compound & functional & remark & density [g/cm³] \\
\hline
glassy Nb$_2$O$_5$–TiO$_2$ (92.3 mol% Nb$_2$O$_5$, 7.7 mol% TiO$_2$) & ML-r2SCAN+rVV10 & a learned potential made the glass & 4.1 \\